README: all listed values are machine-learned estimates of what the stated method would give and should not be cited as calculations or measurements. Some random noise has been added.

Modelling Os(0001) on wurtzite-type ZnO(10-10) with 4.0 atoms of O per square nanometre trapped beneath the film (remark: not checked against measurements) with surrogate r2SCAN, one finds that the relaxed separation work is about 0.64 J/m².
The surrogate HSE06 prediction for the pair binding strength (energy by which the neutral pair lies below its separate neutral constituents) of SiGe with Ta occupying one Ge site sitting right next to the Co-on-Ge substitution is 1.5 eV.
For a defect pair in SiGe, ordered as zinc blende (the real alloy is random) with the Mg_Si substitutional defect next to the Ga-on-Si substitution (remark: all defects neutral), surrogate HSE06 gives the pairwise binding energy as 0.4 eV.
Evaluating the cluster binding energy (isolated neutral vacancy and dopants minus the neutral cluster) for a vacancy with one N and three S on neighbouring lattice sites in germanium with surrogate HSE06 gives 8.7 eV.
Checked the surrogate r2SCAN impurity-modified work of separation for Ir(111) in contact with Sr2TiO4(001) (K2NiF4 structure) across an interface containing 1.1e15 Cl atoms per square centimetre (remark: not checked against measurements) and got 0.7 J/m2.
For one Cu atom in place of a host Si atom adjacent to the S_Ge substitutional defect in SiGe (F-43m), surrogate HSE06 gives the neutral-pair binding energy as 2.4 eV.
Method: surrogate HSE06; property: neutral-state binding energy; structure: F on the Si sublattice immediately neighbouring the Nb_i defect in SiGe, ordered as zinc blende (the real alloy is random); value: 2.50 eV.
Our surrogate r2SCAN estimate of the film-substrate work of separation (including relaxation, with the impurity remaining on the surface where it is more stable) for Co(0001) on TiO2-ended SrTiO3(001) (cubic perovskite structure) with 1.4e15 atoms/cm² of C between them (remark: not checked against measurements) is about 0.5 J/m².
With surrogate r2SCAN, the interface segregation energy for one Ni atom in an interstitial position at the interface between NiGa and Si(001) (remark: an idealized interface) is -1.6 eV.
In this work, the pair dissociation energy (energy needed to split the neutral pair into isolated neutral defects) for the Sc_i defect next to Sn occupying one B site in zinc-blende BAs at the surrogate HSE06 level is 0.11 eV.
Applied to Zn on the Ge sublattice as a nearest neighbour of the La-on-Si substitution in SiGe, ordered as zinc blende (the real alloy is random), surrogate HSE06 gives the pair binding energy (neutral charge states, negative if unbound) as 1.5 eV.
Based on surrogate r2SCAN, the bulk-to-interface segregation energy for a single Au interstitial at an interface site in the Tm/SiGe(001) stack (remark: an idealized interface) is estimated at -3.22 eV.
This section concerns W(110) on SrMoO3(110) (cubic perovskite structure) with S at a coverage of 1/2 ML between them (remark: not checked against measurements), whose relaxed adhesion energy (work per area to split the interface, minimized over which surface keeps the impurity) in surrogate r2SCAN is 0.70 J/m².
Method: surrogate r2SCAN; property: segregation energy (negative when the best interface site is more stable than a site inside the semiconductor); structure: the Ta interstitial placed at the CaSi-on-Si(110) interface (remark: an idealized interface); value: -0.8 eV.
The value we adopt for the surrogate r2SCAN interface segregation energy of the Ta2C/Si(001) interface with one Ta atom in an interstitial position (remark: an idealized interface) is about -2.2 eV.
For the total cluster binding energy for a complex of one vacancy and one Zn and two Sb on adjoining lattice sites in Si (remark: all defects neutral), the surrogate HSE06 value is 5.0 eV.
For a substitutional Zn atom and the Ag interstitial in adjacent positions in the Ge lattice, we find the surrogate HSE06 neutral-state binding energy to be about 0.9 eV.
The surrogate r2SCAN functional places the interface segregation energy (lowest-energy interface site minus semiconductor bulk site) for an interface between amorphous Al0.6Hf0.4O1.7 and SiGe(001) containing Mn at an interstitial site (remark: an idealized interface; a learned potential made the glass) at -0.37 eV.
